Th2Fe9Ni4Pd45 (#128) by ML-PBEsol+SOC -> bulk resistivity at room temperature 21 μΩ cm
YFe5P3 (Pnma) by ML-r2SCAN -> bulk resistivity at room temperature 116 μΩ cm
ordered Hf0.5Ti0.5MgB3Ru (#8) by ML-r2SCAN -> bulk resistivity at room temperature 35 μΩ cm
Ir3Ge (#221) by ML-r2SCAN -> bulk resistivity at room temperature 41 μΩ cm